Surrogate-model predictions

ML-estimated DFT-HSE06 predicts that a hydrogen interstitial defect paired with carbon-site aluminum (H_i–Al_C) in 3C-SiC has a binding energy for EF at midgap (positive if bound) of 1.38 eV.
ML-predicted DFT-HSE06 predicts that Be on Si's site next to Hf on Si's site in alpha-quartz SiO2 (space group P3221) has a binding energy for (Be_Si–Hf_Si) (q = -1) formed from Be_Si (q = -1) + Hf_Si (q = 0) (positive if bound) of 0.58 eV.